Calculated results with some random noise added

When a nitrogen interstitial paired with silicon on the hafnium site (N_i–Si_Hf) in baddeleyite-type HfO2 is calculated with approximate HSE, the ε(+1/−1) − E_v is 2.82 eV. When a hydrogen interstitial paired with a vacant oxygen site (H_i–Va_O) in monoclinic ZrO2 is calculated with approximate HSE (remark: the atom fills the vacancy), the ε(+3/+1) − E_v is 2.72 eV.